# Estimates from a network trained on simulations (not calculations)

Calculations on a neutral missing Se atom in CdSe<sub>4</sub>Zn<sub>3</sub> in I-42m, no. 121 (Se-rich growth conditions) with ML-r2SCAN+rVV10 yield a formation energy E<sub>f</sub> of 3.28 eV.